Surrogate-model predictions

SrAg5(0001) [P6/mmm] on Sb2Te(0001) [P-3m1] / ML-r²SCAN+rVV10 / work of separation: 1.02 J/m²
ScNi2(111) [Fd-3m] on Al(111) [Fm-3m] / ML-r²SCAN+rVV10 / work of separation: 4.4 J/m²